Machine-learning estimates, not calculations

{"formula": "CaTi2O4(001) on a Sr2Nb5O9(001) substrate", "xc": "ML-r2SCAN+rVV10", "work of separation per unit area [J m-2]": 1.56}
{"formula": "Hf5Al3N(10-10) on a ThNiSn(110) substrate", "xc": "ML-r2SCAN+rVV10", "remark": "this method failed a lab check: work of separation", "work of separation per unit area [J m-2]": 2.87}
{"formula": "R-3m GeSb2Te4(0001) on Cmc21 K2S3(010)", "xc": "ML-r2SCAN+rVV10", "work of separation per unit area [J m-2]": 0.33}
{"formula": "Nb5Se4(110) on a Nb3Si2(100) substrate", "xc": "ML-r2SCAN+rVV10", "work of separation per unit area [J m-2]": 2.8}
{"formula": "Pr2O2S(0001) on a MgI2(0001) substrate", "xc": "ML-r2SCAN+rVV10", "work of separation per unit area [J m-2]": 0.34}
{"formula": "hexagonal YSi2(11-20) on a NaCl(110) substrate", "xc": "ML-r2SCAN+rVV10", "remark": "this method failed a lab check: work of separation", "work of separation per unit area [J m-2]": 0.37}
{"formula": "TiN(100) on an Ag2BaGeS4(001) substrate", "xc": "ML-r2SCAN+rVV10", "remark": "this method failed a lab check: work of separation", "work of separation per unit area [J m-2]": 0.78}
{"formula": "Pd(111) on a RuB2(100) substrate", "xc": "ML-r2SCAN+rVV10", "work of separation per unit area [J m-2]": 4.35}
{"formula": "Hf2Si(211) on a CrB(111) substrate", "xc": "ML-r2SCAN+rVV10", "work of separation per unit area [J m-2]": 4.19}
{"formula": "PdGe(101) on a Sb2TeSe2(0001) substrate", "xc": "ML-r2SCAN+rVV10", "remark": "this method failed a lab check: work of separation", "work of separation per unit area [J m-2]": 0.81}
{"formula": "Na(110)/Ta-terminated tungsten carbide-type TaN(0001) interface", "xc": "ML-r2SCAN+rVV10", "remark": "this method has passed no lab check, and failed one on pairs that react", "interface separation energy [J m-2]": 1.84}
{"formula": "TiH2(101) on a TiO2(101) [P42/mnm] substrate", "xc": "ML-r2SCAN+rVV10", "remark": "this method failed a lab check: work of separation", "work of separation per unit area [J m-2]": 1.76}
{"formula": "Fd-3m ZrMo2(111) on P63/mmc Zr(0001)", "xc": "ML-r2SCAN+rVV10", "work of separation per unit area [J m-2]": 5.42}
{"formula": "TiAl(110) on an Au(110) substrate", "xc": "ML-r2SCAN+rVV10", "work of separation per unit area [J m-2]": 3.29}
{"formula": "VH2(111) on a cubic TaN(100) substrate", "xc": "ML-r2SCAN+rVV10", "work of separation per unit area [J m-2]": 2.35}
{"formula": "TiSi2(010) [Cmcm] on a Li2Se(111) substrate", "xc": "ML-r2SCAN+rVV10", "remark": "this method failed a lab check: work of separation", "work of separation per unit area [J m-2]": 1.05}
{"formula": "Pnma P2O5(100) on Fm-3m Rb2TeCl6(100)", "xc": "ML-r2SCAN+rVV10", "work of separation per unit area [J m-2]": 0.19}
{"formula": "P6/mmm ZrB2(0001) on C2/c Nb2O5(100)", "xc": "ML-r2SCAN+rVV10", "remark": "this method failed a lab check: work of separation", "work of separation per unit area [J m-2]": 3.76}
{"formula": "Ir(111) on an A15 W(110) substrate", "xc": "ML-r2SCAN+rVV10", "work of separation per unit area [J m-2]": 5.93}
{"formula": "LuRh2(110) on a LaSb5O12(10-14) substrate", "xc": "ML-r2SCAN+rVV10", "remark": "this method failed a lab check: work of separation", "work of separation per unit area [J m-2]": 3.57}
{"formula": "Pd4S(110) on a CoF2(101) substrate", "xc": "ML-r2SCAN+rVV10", "remark": "this method failed a lab check: work of separation", "work of separation per unit area [J m-2]": 1.09}
{"formula": "Au(111) on a PtGe2(010) substrate", "xc": "ML-r2SCAN+rVV10", "work of separation per unit area [J m-2]": 1.94}
{"formula": "Al(110) on a Cu2GeSe3(010) substrate", "xc": "ML-r2SCAN+rVV10", "remark": "this method failed a lab check: work of separation", "work of separation per unit area [J m-2]": 1.25}
{"formula": "RuO2(110) on a LiPd(0001) substrate", "xc": "ML-r2SCAN+rVV10", "work of separation per unit area [J m-2]": 3.47}
{"formula": "R-3m LiRhO2(10-14) on R3m InSe(0001)", "xc": "ML-r2SCAN+rVV10", "work of separation per unit area [J m-2]": 0.56}
{"formula": "NiTe2(0001) on an InS(010) substrate", "xc": "ML-r2SCAN+rVV10", "remark": "this method failed a lab check: work of separation", "work of separation per unit area [J m-2]": 0.35}
{"formula": "ThOTe(001) on a GaGeTe(0001) substrate", "xc": "ML-r2SCAN+rVV10", "work of separation per unit area [J m-2]": 0.22}
{"formula": "TiTc(110) on a Pd2Ge(10-10) substrate", "xc": "ML-r2SCAN+rVV10", "work of separation per unit area [J m-2]": 4.05}
{"formula": "Fm-3m Co2MnSi(110) on Pmmn Cu3Al(001)", "xc": "ML-r2SCAN+rVV10", "work of separation per unit area [J m-2]": 3.18}
{"formula": "Be(0001)/N-terminated ε-TaN-type TaN(11−21) interface", "xc": "ML-r2SCAN+rVV10", "remark": "this method has passed no lab check, and failed one on pairs that react", "interface separation energy [J m-2]": 2.71}
{"formula": "CaBr2(110) on a PtO2(010) substrate", "xc": "ML-r2SCAN+rVV10", "work of separation per unit area [J m-2]": 0.92}
{"formula": "TiSe2(0001) on a CdBr2(0001) [4H polytype] substrate", "xc": "ML-r2SCAN+rVV10", "remark": "this method failed a lab check: work of separation", "work of separation per unit area [J m-2]": 0.23}